Properties predicted by machine learning for real and hypothetical materials (not calculations).

[ML-r²SCAN] largely disordered Al3Si on a-Al2O3 (remark: a learned potential made the glass): unrelaxed work of separation = 1.97 J/m²
[ML-r²SCAN] Mo2N/H-terminated diamond(110) Schottky contact: interface energy = 1.19 J/m²
[ML-r²SCAN] orthorhombic La3Ga3Cu7Si5 (No. 44): plasma frequency = 3.62 eV
[ML-r2SCAN+rVV10] orthorhombic Ge4As3P4Br9 (No. 63): predicted band gap = 1.35 eV
[ML-r²SCAN] amorphous SiGaON (31.4 at.% Si, 4.7 at.% Ga, 51.7 at.% O and 12.1 at.% N) (remark: a learned potential made the glass): formation energy = -2.43 eV/atom
[an ML model of a dielectric-dependent hybrid + spin-orbit coupling] interface of β-AlGaO3 with β-(AlxGa1−x)2O3 (x = 0.375), strained to β-AlInO3 (−201) (remark: this method failed a lab check): hole barrier from the first layer into the second = -0.08 eV
[ML-RPBE] hexagonal TaNbGaC(11-20) surface (No. 187): adsorption energy of OOH by RPBE = 1.97 eV
[ML-r2SCAN+rVV10] orthorhombic HgInO3(121) surface (No. 62): ionization energy = 6.49 eV
[ML-r²SCAN] orthorhombic RbSr2OsO5 (No. 36): formation energy = -2.13 eV per atom
[ML-HSE06 + spin-orbit coupling] interface of AlAs1−xPx (x = 0.25) with Zn0.875Mg0.125Se0.625Te0.375, strained to GaAs (110) (remark: this method failed a lab check): electron barrier from the first layer into the second = 0.16 eV
[ML-HSE06] orthorhombic Y3CoO6(110) surface (No. 36), from the bulk band edges: ionization energy = 5.79 eV
[ML-r²SCAN] NiCu3Zn4 (Im-3m): formation energy = -0.13 eV per atom
[ML-HSE06 + spin-orbit coupling] interface of InxGa1−xP (x = 0.6875) with MgS1−xSex (x = 0.5625), strained to GaAs (001) (remark: this method failed a lab check): electron barrier from the first layer into the second = 0.53 eV
[ML-r²SCAN] Ru(Sn) alloy at 900 K: free energy of segregation to grain boundaries = -0.68 eV
[ML-r2SCAN+rVV10] amorphous Te-Ge-Se (21 at.% Ge and 18 at.% Se, balance Te) (remark: a learned potential made the glass): formation energy = 0.01 eV/atom
[ML-r²SCAN] YGa2 on CdS(10-10): interface energy = -0.65 J/m²
[ML-r²SCAN] rhombohedral SrLa3Co8Si3Ge (No. 160): predicted band gap = 0.00 eV
[ML-r2SCAN with HSE06 band edges] trigonal CoTiTeO6 (No. 163), V(O) center (remark: further charges may be stable): transition level above valence band (0/-1) = 3.05 eV
[ML-r2SCAN+rVV10] tetragonal TiAlN2(001) [rock salt (100)] deposited on monoclinic ZnSiO3(100) (remark: this method failed a lab check): work of separation = 2.11 J/m²
[ML-r2SCAN with HSE06 band edges] tetragonal CuBe2SbSe4 (No. 121), Be(Cu) center (remark: further charges may be stable): transition level above valence band (+1/0) = 1.15 eV
[ML-r²SCAN] monoclinic Rb2H17C20N15 (No. 15): formation energy = -0.02 eV per atom
[ML-HSE06] trigonal CaAs2O6 (No. 162), V(As) center (remark: further charges may be stable): transition level above valence band (0/-1) = 2.88 eV
[ML-r2SCAN+rVV10] monoclinic K2SrThO4 (No. 10): formation energy = -2.91 eV per atom
[ML-r2SCAN+U] orthorhombic HfSnF7 (No. 38): formation energy = -3.38 eV per atom
[ML-RPBE] orthorhombic K4OsO4(010) surface (No. 23): adsorption energy of OH by RPBE = -0.63 eV
[ML-r²SCAN] Au(Ni) alloy at 500 K: free energy of segregation to grain boundaries = -0.16 eV
[an ML model of a dielectric-dependent hybrid + spin-orbit coupling] interface of β-AlGaO3 with β-Al0.5In0.25Ga1.25O3, strained to β-Al1.5In0.5O3 (010) (remark: this method failed a lab check): hole barrier from the first layer into the second = -0.11 eV
[ML-r²SCAN] triclinic ZnGa2HfS6 (No. 1): static dielectric constant = 11.3
[ML-HSE06] monoclinic C12H18CdN2O6 (No. 5): predicted band gap = 5.76 eV
[ML-r²SCAN] orthorhombic YZr12C8O8 (No. 65): formation energy = -2.14 eV per atom
[ML-r²SCAN] amorphous (Ti0.55Ge0.45)O2 (remark: a learned potential made the glass): formation energy = -2.54 eV/atom
[ML-r²SCAN] HfMn2 (P-3m1), (10-12) surface: surface energy = 2.14 J/m²